Machine-learning estimates, not calculations

Crystal & Space group & System & Theory & Binding energy of the complex (positive if bound) for EF at midgap [eV] \\
\hline
4H-carborundum & P63mc & complex of substitutional Cl on the C site and substitutional Se on the Si site & ML-estimated HSE & 0.55 \\